Calculated results with some random noise added

garnet YAG, Pd diffusing interstitially, q=+2 by approximate r2SCAN → migration barrier in all three dimensions 1 eV
Ge [Fd-3m], Ga migration by the interstitial mechanism, diamond-cubic, charge +1 by approximate r2SCAN → migration barrier in all three dimensions 0.45 eV
LiTaO3 [R3c], Ni migration by the interstitial mechanism, rhombohedral, charge +2, unpaired electrons: 2 by approximate HSE06 → migration energy in the (0 0 1) plane 1.92 eV
cuprite cuprous oxide, Ti diffusing interstitially, q=+2 by approximate HSE06 (remark: At the lowest form or the saddle a carrier is only weakly bound, and spreads over much of the supercell; The lowest form's or the saddle's largest moves, in the smaller cell and then in HSE06, add up to over 0.8 Å, so HSE06's value is less sure; At the highest saddle the closed shell isn't the lowest electronic state) → migration barrier in all three dimensions 1.17 eV
wurtzite gallium nitride, Ta diffusing interstitially, q=+2, unpaired electrons: 1 by approximate r2SCAN → migration energy in the (0 0 1) plane 1.25 eV
4H-silicon carbide, F diffusing interstitially, q=-1 by approximate r2SCAN → migration energy in the (0 0 1) plane 2.61 eV
hcp cobalt, diffusion of the Zn_{Co}-V_{Co} complex by approximate r2SCAN → migration energy in the (0 0 1) plane 1.12 eV
wurtzite aluminum nitride, diffusion of the Fe_{Al}-V_{Al} complex, q=-3, unpaired electrons: 5 by approximate r2SCAN → migration energy in the (0 0 1) plane 2.29 eV